{"compound": "BaSrMn4H12", "space_group": "P-1", "method": "ML-r2SCAN+U", "transverse sound speed [km/s]": 2.76}
{"compound": "Zn5N4", "space_group": "R-3m", "method": "ML-r2SCAN", "Debye temperature [K]": 431}
{"compound": "RaGa4O7", "space_group": "C2/c", "method": "ML-r2SCAN", "elastic constant (C44) [GPa]": 42.8}
{"compound": "Cd2OS", "space_group": "Cmc21", "method": "ML-r2SCAN", "gap slope with pressure [meV/GPa]": 24}
{"compound": "Fe4AlSi3", "space_group": "R3", "method": "ML-r2SCAN", "states at Fermi level [per eV per atom]": 0.450}
{"compound": "Hf3Mn13V3Zn2Ir", "space_group": "P-3m1", "method": "ML-r2SCAN", "resistivity times mean free path [×10⁻¹⁶ Ω m²]": 35.2}
{"compound": "W2N3", "space_group": "R-3c", "method": "ML-r2SCAN", "vibrational free energy (200 K) [meV/atom]": 71.2}
{"compound": "TaIr2Ni9", "space_group": "P4/mmm", "method": "ML-r2SCAN", "interband ε2 (0.5 eV)": 115}
{"compound": "CoNbO4", "space_group": "C2/m", "system": "at 300 kelvin", "method": "ML-r2SCAN", "median lifetime (heat carriers) [ps]": 23.1}
{"compound": "(001) MgBe3S4 surface", "space_group": "Pm", "system": "from the bulk band edges", "method": "ML-r2SCAN", "electron affinity [eV]": 2.64}
{"compound": "Ti3Mg3O", "space_group": "Fd-3m", "method": "ML-PBEsol", "density [g/cm³]": 3.56}
{"compound": "Na2LiIrF6", "space_group": "Fm-3m", "method": "ML-r2SCAN", "predicted least direct gap with spin-orbit coupling [eV]": 2.76}
{"compound": "Sc2Rh4Pt2B", "space_group": "I4/mmm", "method": "ML-r2SCAN", "resistivity times mean free path along worst axis [×10⁻¹⁶ Ω m²]": 11.1}
{"compound": "Ag3GeO4", "space_group": "P-43n", "method": "ML-r2SCAN", "elastic constant (C12) [GPa]": 104}
{"compound": "NbV10FeSb9", "space_group": "Cm", "method": "ML-r2SCAN", "highest plasma frequency [eV]": 1.84}
{"compound": "cubic ZrIr3(100) on a cubic BaO(100) substrate", "method": "ML-r2SCAN+rVV10", "interface dipole [eV]": 3.54}